# ML estimates (not calculations)

ML-r²SCAN predicts that the (110) face of NaSrAlTiO<sub>5</sub> (C2, no. 5) has a specific surface energy of 1.11 J m-2.